crystal & symmetry & method & remark & result \\
\hline
(10-10) LaPtGa surface & P-62m, No. 189 & ML-r2SCAN meta-GGA & - & γ$_{surf}$ 1.16 J/m^2 \\
N$_{23}$H$_{14}$O$_{3}$ & P-1, No. 2 & ML-r2SCAN+rVV10 & - & effective mass of electrons 20.1 m_0 \\
Ta$_{2}$WS$_{6}$ & C2/m, No. 12 & ML-r2SCAN meta-GGA & without LO-TO splitting & highest-frequency Γ mode without LO–TO splitting 393 1/cm \\
amorphous Ga55La28Ca17 oxynitride with 36% N & - & ML-r2SCAN meta-GGA & a learned potential made the glass & ΔE$_{f}$ -2.09 eV/atom \\